an ML model of a dielectric-dependent hybrid + SOC gives the SrSn0.75Ti0.25O3/silver niobate interface on SrSn0.75Ti0.25O3(001) (remark: this method failed a lab check) an electron barrier from the first layer into the second of -1.8 eV.

ML-r2SCAN+rVV10 predicts that an orthorhombic UP3Br10Cl2(010) slab (#63) has a surface energy of 0.1 J/m2.

ML-GGA-PBEsol predicts that a (01-18)-oriented surface of rhombohedral HfTi2Ir4Mo intermetallic (#166) has a work function of 4.5 eV.

ML-HSE06 + SOC predicts that the In0.25Ga0.75As0.3125P0.6875/Al0.5625Ga0.4375As0.3125Sb0.6875 interface on AlAs0.3125Sb0.6875(001) (remark: this method failed a lab check) has an electron barrier from the first layer into the second of 0.8 eV.

ML-r²SCAN gives orthorhombic calcium palladium germanide (Ca2Pd4Ge3) (#64) a plasma frequency of 3.8 eV.

ML-GW (G0W0@r2SCAN) gives triclinic Sn2OIF (#2) an estimated band gap of 3.1 eV.

ML-r²SCAN predicts that KIn2F7 (C2/m) has an electronic permittivity by r2SCAN of 2.2.

ML-QSGW predicts that tetragonal Fe3Se4S2 (#78) has an estimated band gap of 1.6 eV.